Properties predicted by machine learning for possibly hypothetical materials

Compound, Space group, Method, Remark, ω_max(Γ) [cm^-1]
Ca2O5Sb2, No. 11, ML-HSE06, without LO-TO splitting, 765
Co4SiSe4S4, I41/a, ML-r2SCAN, without LO-TO splitting, 483
K3MnH5, I4/mcm, ML-r2SCAN, without LO-TO splitting, 1436
O6Pb2Ti, No. 194, ML-r²SCANh, without LO-TO splitting, 697
Ba2AuP, R-3m, ML-r²SCAN+rVV10, without LO-TO splitting, 193
Ba2LaNbO6, No. 148, ML-r2SCAN, without LO-TO splitting, 776
In2Mg4N, No. 141, ML-r2SCAN, without LO-TO splitting, 481
RaMnCdF6, P21, ML-PBEsol+U, without LO-TO splitting, 434